Rough figures, taken from calculations and perturbed at random

When a single Hf vacancy and the Ta_Hf substitutional defect on neighbouring sites in Hf0.5Zr0.5O2 in hafnia's polar orthorhombic form, with Hf and Zr in alternate (001) planes is calculated with approximate HSE06 (remark: Ta_Hf–v_Hf(-5) may not be converged; v_Hf can rearrange into a lower defect), the binding energy of the complex formed via Ta_Hf(-1) + v_Hf(-4) → Ta_Hf–v_Hf(-5) is -0.62 eV.
We ran approximate HSE06 on the nearest-neighbour pair of Y at a site normally held by Hf and substitutional N on the O site in polar orthorhombic HfO2 and found that its binding energy (positive if they attract) (N_O(-1) + Y_Hf(-1) → N_O–Y_Hf(-2)) is -0.91 eV.
When a nearest-neighbor pair of P at a Si site and B on the Si site in 4H-SiC (P63mc) is calculated with approximate HSE06, the neutral-state association energy is 3.82 eV.
We ran approximate r2SCAN on the Al interstitial with charge +3 in SiO2 (P3221) (α-quartz) and found that its migration enthalpy (along [0 0 1]) is 0.07 eV.
When Nb on Zr's site next to a vacancy of O in m-ZrO2 is calculated with approximate HSE06, the binding energy associated with Nb_Zr(+1) + v_O(+2) → Nb_Zr–v_O(+3) is 0.21 eV.
We ran approximate HSE06 on Hf substituting for Al paired with an extra, interstitial N atom in 2H-AlN and found that its location of ε(+1/0) above the valence band edge is 2.41 eV.